Estimates, from a fitted model

ML-estimated work function Φ [eV]:
La0.76Sr0.24B6, 2.5
ZrS0.7Te1.3, 5.0
Zn0.8Au0.2, 4.3
Dy0.02Ti0.98, 4.1
MgBaSeF, 3.3
TlBi0.3Sb0.7Te2, 4.8
La0.89Ca0.11B6, 2.7
CH5Si2SnCl3, 4.7